Estimates for ideal, clean interfaces

ML-r2SCAN+rVV10 predicts that Pt3Si(11-1) on a TiO2(101) (P4_2/mnm) substrate (remark: this method failed a lab check: work of separation) has a work of separation (WoS) of 1.69 J/m^2. ML-r2SCAN+rVV10 predicts that NbC(100) on a BAsO4(100) substrate (remark: this method failed a lab check: work of separation) has a work of separation (WoS) of 0.66 J/m^2. ML-r2SCAN+rVV10 predicts that MgPd(110) on a HoTl(110) substrate has a work of separation (WoS) of 2.12 J/m^2. ML-r2SCAN+rVV10 predicts that tetragonal YSi2(001) on a Zr5Al3C(10-10) substrate has a work of separation (WoS) of 3.05 J/m^2. ML-r2SCAN+rVV10 gives Pm-3m YB6(111) on P-3m1 ZrTe2(0001) a work of separation (WoS) of 0.52 J/m^2. ML-r2SCAN+rVV10 predicts that hexagonal MoS2(0001) on a Ba3As2O8(0001) substrate has a work of separation (WoS) of 0.34 J/m^2. ML-r2SCAN+rVV10 gives SrCN2(11-20) on a GaAs(110) substrate a work of separation (WoS) of 0.8 J/m^2. ML-r2SCAN+rVV10 gives c-BN(111)A on a SiO2(101) (I-42d) substrate a work of separation (WoS) of 3.4 J/m^2. ML-r2SCAN+rVV10 predicts that Pm-3m HoTl(111) on Fm-3m Ir(111) has a work of separation (WoS) of 3.78 J/m^2. ML-r2SCAN+rVV10 predicts that Ir2Si(001) on a BaCu2S2(100) substrate (remark: this method failed a lab check: work of separation) has a work of separation (WoS) of 2.32 J/m^2. ML-r2SCAN+rVV10 predicts that NiGe(001) on a B6O(01-12) substrate (remark: this method failed a lab check: work of separation) has a work of separation (WoS) of 2.56 J/m^2. ML-r2SCAN+rVV10 predicts that AcCl3(10-10) on a Ca2Ge(100) substrate has a work of separation (WoS) of 0.36 J/m^2. ML-r2SCAN+rVV10 predicts that TiRu(110) on a Ta2N(10-10) substrate has a work of separation (WoS) of 4.28 J/m^2. ML-r2SCAN+rVV10 predicts that FePd(001) on a SiS2(100) substrate (remark: this method failed a lab check: work of separation) has a work of separation (WoS) of 1.01 J/m^2. ML-r2SCAN+rVV10 gives P4/mbm Mo3B2(201) on Pm-3n Mo3Ge(110) a work of separation (WoS) of 4.82 J/m^2. ML-r2SCAN+rVV10 gives InP(110) on a Zn2SnO4(010) [spinel (110)] substrate a work of separation (WoS) of 1.74 J/m^2.